Slide 4: Cd1 Ce1 Ni1 (P-62m) at a glance
ML-estimated lattice parameter a: 7.6 Å
The ML-estimated lattice constant a of W3Br4Cl4 (P-3m1) is on the order of 6.86 Å.
Table 1. Selected properties of LaFe1.93Ni0.07Si2 (I4/mmm). ML-estimated lattice constant a: 3.907 Å